C11H14Cl2O in P21, interstitial Cl, in the growth that favours it most
functional: ML-r²SCAN with HSE06 band edges
remark: further charges may be stable
ΔHf (EF = E_VBM + Eg/2): 2.05 eV

Ca3In2O6 in Pmc21
functional: ML-DFT-HSE06
estimated bandgap: 3.83 eV

cubic NiAl(110)/tetragonal Ba4Sb2O(001) Schottky contact
functional: ML-r²SCAN+rVV10 with HSE06 band edges
remark: this method failed a lab check
electron injection barrier: 0.29 eV

ordered Mg0.2Cd0.8S in P2_1/m, #11
functional: ML-DFT-r2SCAN
static εr: 8.9

SnN2O6 in P2_1/m, #11
functional: ML-DD-RSH-CAM with spin-orbit coupling
estimated bandgap: 6.10 eV

amorphous Ag61Zn31Hf8 oxide
functional: ML-r²SCAN+rVV10
remark: a learned potential made the glass
E_form: -1.23 eV/atom

a-HfZrMgSrOxNy (Hf:Zr:Mg:Sr = 38:38:12:12, O:N = 53:47)
functional: ML-r²SCAN with HSE06's shift
remark: a learned potential made the glass; this method failed a lab check
estimated Tauc optical gap: 3.21 eV

amorphous Sr0.49La0.32Zr0.19 alloy
functional: ML-DFT-r2SCAN
remark: a learned potential made the glass; the modulus is about 15% above a fully relaxed glass's
modulus of elasticity in tension: 20.8 GPa

β-Al1.25Ga0.75O3/β-Sc1.5In0.5O3 on β-Al1.5In0.5O3(001)
functional: an ML model of a dielectric-dependent hybrid with spin–orbit coupling
remark: this method failed a lab check
CBM of β-Sc1.5In0.5O3 relative to β-Al1.25Ga0.75O3: 0.18 eV

interface of AlAsSb (Sb content 43.75%) with In0.25Al0.75As0.875P0.125, coherently strained to (001)-oriented InP
functional: ML-HSE06 with spin–orbit coupling
remark: this method failed a lab check
VBM of AlAs0.5625Sb0.4375 relative to In0.25Al0.75As0.875P0.125: 0.29 eV

Ru4Tc(001) in I4/m, #87
functional: ML-DFT-r2SCAN
work function Φ: 4.55 eV

Na/diamond(111) interface
functional: ML-r²SCAN with HSE06 band edges
remark: this method failed a lab check
electron injection barrier: 3.74 eV

1L-MoSSe (S side down) on a Tl(10-10) electrode
functional: ML-r²SCAN+rVV10
Wad (unrelaxed): 0.47 J m⁻²

Y3InS6 in Pnnm, (010) surface, from the bulk band edges
functional: ML-DFT-r2SCAN
ionization potential: 6.13 eV

cubic ErSb(100)/cubic Ba2MgWO6(100) Schottky contact
functional: ML-r²SCAN+rVV10 with HSE06 band edges
remark: this method failed a lab check; 4f levels left out
electron injection barrier: 0.44 eV

trigonal La2O3(01-11) with a hexagonal WSe2(0001) overlayer
functional: ML-r²SCAN+rVV10 with HSE06 band edges
VBM of WSe2 relative to La2O3: 1.07 eV